Surrogate-model predictions

{"compound": "HfZrO4", "space_group": "Pc", "system": "Sr on Zr's site next to Ta on Hf's site, an ordered alloy", "method": "estimated HSE06 hybrid DFT", "remark": "shallow levels aren't counted", "transition level below conduction band (-3/-4) [eV]": 0.22}
{"compound": "orthorhombic hafnium oxide", "space_group": "Pca21, orthorhombic", "system": "H_i–Ca_Hf center", "method": "ML-predicted HSE06 hybrid DFT", "remark": "shallow levels aren't counted", "transition level below conduction band (+1/-1) [eV]": 5.1}
{"compound": "4H-silicon carbide", "system": "Br_Si–B_C center", "method": "ML-predicted HSE06 hybrid DFT", "remark": "shallow levels aren't counted", "transition level below conduction band (+1/0) [eV]": 1.48}
{"compound": "tetragonal hafnium silicate", "space_group": "I41/amd, tetragonal", "system": "Sr_Hf–B_Hf center", "method": "surrogate HSE06 hybrid DFT", "remark": "shallow levels aren't counted", "transition level below conduction band (+1/0) [eV]": 6.66}